Machine-learned estimates follow: all values approximate what the named method would give, and none is a calculation or measurement. Some random noise has been added.

With exchange and correlation described by ML-estimated r2SCAN, the relaxed work of adhesion for YOF(0001) (rhombohedral oxyfluoride structure) coated with RuAl(110), with a sheet density of 1.4e15 N atoms per cm² at the boundary (remark: not checked against measurements) is about 0.1 J/m2.
For reference, the ML-estimated r2SCAN+rVV10 work of separation for Pd(111) on A-type sesquioxide-type La2O3(0001) with 1/4 ML of Mg trapped beneath the film (remark: this method failed a lab check: a work of adhesion's change between two substrates) is 1.57 J/m2.
ML-estimated r2SCAN | Pd(111) bonded to polar orthorhombic hafnia-type HfO2(210) with 7.9e14 atoms/cm² of N in between (remark: not checked against measurements) | relaxed work of separation (impurity left on the energetically preferred surface) | about 0.07 J/m2
Applied to La-ended La2SiO5(010) (X1 oxyorthosilicate structure) coated with TiN(001), with N at a coverage of 0.38 ML at the boundary (remark: this method failed a lab check: a work of adhesion's change between two substrates), ML-estimated r2SCAN+rVV10 gives the relaxed film-substrate work of separation as about 0.8 J/m².
Density functional theory with ML-estimated r2SCAN+rVV10 puts the relaxed film-substrate work of separation for a film of Cu(111) on Fe2P-type Pd2Si(0001) with 5.5e14 atoms/cm² of B at the interface (remark: this method has passed no lab check, and failed one on pairs that react) at 3.3 J/m2.
Result for an overlayer of Re(0001) on X1 oxyorthosilicate-type La2SiO5(-101) with Cl at a dose of 2.8e14 cm^-2 at the buried interface (remark: not checked against measurements), ML-estimated r2SCAN level, separation energy per unit area (after relaxation, impurity kept on the side that minimizes the energy): 0.2 J/m².
The entry for Ir(001) on CaF2(111) (fluorite structure) with 1/4 ML of C where the two meet (remark: not checked against measurements) records the ML-estimated r2SCAN relaxed work of adhesion as 0.1 J/m².
Result for Ca(111)/aluminium diboride-type ScB2(10-11) with 0.89 ML of S between film and substrate (remark: this method has passed no lab check, and failed one on pairs that react), ML-estimated r2SCAN+rVV10 level, relaxed work of separation: 1.4 J/m2.
For Mo(110) in contact with Ni2Si(100) (Co2Si structure) across an interface containing Mg at 7.7 atoms per nm² (remark: this method has passed no lab check, and failed one on pairs that react), the work of separation expected from ML-estimated r2SCAN+rVV10 is 3.01 J/m2.
The entry for rock salt-type LiF(110) coated with In(101), with Mn at 9.7 atoms per nm² at the boundary (remark: not checked against measurements) records the ML-estimated r2SCAN separation energy per unit area (after relaxation, impurity kept on the side that minimizes the energy) as 0.5 J/m2.
The film-substrate work of separation (including relaxation, with the impurity remaining on the surface where it is more stable) obtained with ML-estimated r2SCAN for SiO2(111) (α-cristobalite structure) covered first with P impurities at 2.9e14 cm⁻² and then with W(110) (remark: not checked against measurements) is 0.2 J/m2.
The ML-estimated r2SCAN value of the work of separation (relaxed, with the impurity staying on whichever surface gives the lower energy) for the interface between TiN(001) and quartz-type SiO2(0001) containing 9.7 atoms of Al per square nanometre (remark: not checked against measurements) is 0.2 J/m2.
ML-estimated r2SCAN+rVV10 | the Cd(0001)/β-YF3-type YF3(010) boundary decorated with 3.6 atoms of B per square nanometre (remark: this method failed a lab check: a work of adhesion's change between two substrates) | work of separation (relaxed, with the impurity staying on whichever surface gives the lower energy) | 0.3 J/m²
Checked the ML-estimated r2SCAN+rVV10 relaxed work of separation (impurity left on the energetically preferred surface) for K(110) on TiN(110) (rock salt structure) with an amount of N equivalent to 0.83 ML where the two meet (remark: this method has passed no lab check, and failed one on pairs that react) and got about 1.9 J/m².
For reference, the ML-estimated r2SCAN relaxed separation work (lower of the values for leaving the impurity on the film or on the substrate) for the Ru(0001)/rock salt-type LiF(001) boundary decorated with 5.8e14 N atoms per square centimetre (remark: not checked against measurements) is 0.1 J/m².
As for a film of Ag(111) on Ta2O5(100) (B-type pentoxide structure) with 4.7e14 O atoms per square centimetre at the interface (remark: this method failed a lab check: a work of adhesion's change between two substrates), the relaxed work of separation (cost per unit area of detaching the film, with the impurity on the more favourable face) with ML-estimated r2SCAN+rVV10 comes out at 1.05 J/m2.
The ML-estimated r2SCAN functional places the relaxed interfacial work of separation for an interface holding 10.5 N atoms per square nanometre between Cu(111) and ZrC(001) (rock salt structure) (remark: not checked against measurements) at 1.2 J/m².
According to ML-estimated r2SCAN, the work of adhesion (energy per area to part the interface into relaxed surfaces, leaving the impurity where the energy is lower) for the Nb(110)/ilmenite-type MgTiO3(10-14) stack with H at a coverage of 0.89 ML between the layers (remark: not checked against measurements) equals 1.1 J/m2.
